Values estimated by a neural network for possibly hypothetical materials (not first-principles results)

When Cl on S's site in CaTiS3 (P1) is calculated with ML-r²SCAN+rVV10 with HSE06 band edges (remark: further charges may be stable), the transition level above valence band (+1/0) is 1.4 eV.
We ran ML-r²SCAN on LiMgScF<sub>6</sub> (P3) (remark: without LO-TO splitting) and found that its highest zone-center phonon frequency is 560 cm⁻¹.
We ran ML-r²SCAN on Pt<sub>3</sub>CrTe<sub>8</sub> (C2/m) and found that its plasma frequency is 3.1 eV.
We ran ML-r²SCAN on La<sub>6</sub>ZrZn<sub>8</sub>Ga<sub>18</sub>Au<sub>6</sub> (Immm) and found that its shear modulus is 46 GPa.
When Ta<sub>2</sub>RhAu<sub>3</sub> (P4mm) is calculated with ML-r²SCAN, the bulk modulus is 206 GPa.
When manganese in aluminum at 550 K is calculated with ML-r²SCAN, the free energy of segregation to grain boundaries is -0.1 eV.
We ran ML-r²SCAN on a SnHf gate on HfO<sub>2</sub> (remark: a learned potential made the glass; this method failed a lab check) and found that its effective work function is 3.6 eV.
When the CaSi–ZnSe (110) interface is calculated with ML-r²SCAN, the interface energy is -1.6 J/m².